README: all listed values are machine-learned estimates of what the stated method would give and should not be cited as calculations or measurements. Some random noise has been added.

In the ML-predicted r2SCAN description of the Ga-on-Ge substitution at the boundary between Ge(110) and a film of YNi (remark: an idealized interface), the segregation energy (minimum dopant energy over interface sites minus its energy within the semiconductor) is about -0.8 eV.
The ML-predicted r2SCAN result for the best-site segregation energy (interface minus semiconductor interior) of Nb at an interstitial site at the interface that SiGe(110) forms with Tl (remark: an idealized interface) is about -1.2 eV.
With exchange and correlation described by ML-predicted r2SCAN, the segregation energy per dopant atom for the CaSi/Si(110) interface with S at a site normally held by Si (remark: an idealized interface) is -2.25 eV.
Our ML-predicted r2SCAN estimate of the best-site segregation energy (interface minus semiconductor interior) for the In-on-Si substitution at the interface of Si(111) with an overlayer of HfH2 (remark: an idealized interface) is -1.30 eV.
The bulk-to-interface transfer energy (dopant energy at the best interface site minus that in the semiconductor) for the Hf_i defect located at the SiGe(001)/GdSi boundary (remark: an idealized interface), according to ML-predicted r2SCAN, is about -3.25 eV.
The ML-predicted r2SCAN value of the best-site segregation energy (interface minus semiconductor interior) for an interface between Mo and Si(111) containing a single Cr interstitial (remark: an idealized interface) is -2.75 eV.
Applied to the Bi-on-Si substitution at the interface that SiGe(001) forms with NiGe (remark: an idealized interface), ML-predicted r2SCAN gives the interface segregation energy (lowest-energy interface site minus semiconductor bulk site) as -1.0 eV.
The bulk-to-interface segregation energy for Sb at a site normally held by Si at the plane of contact between Cr and SiGe(001) (remark: an idealized interface), according to ML-predicted r2SCAN, is -0.7 eV.
ML-predicted r2SCAN puts the energy of segregation (dopant at the optimal interface site minus dopant in the semiconductor) for an extra B atom between lattice sites in the interfacial region of Hf5Ge3 (Mn5Si3 type)/Si(110) (remark: an idealized interface) at -4.2 eV.
In this work, the best-site segregation energy for P substituting for Si at the buried interface of Sc-covered SiGe(001) (remark: an idealized interface) at the ML-predicted r2SCAN level is -1.6 eV.
The interface segregation energy that ML-predicted r2SCAN assigns to one Cr atom in an interstitial position located at the Si(001)/Cu boundary (remark: an idealized interface) is -1.5 eV.
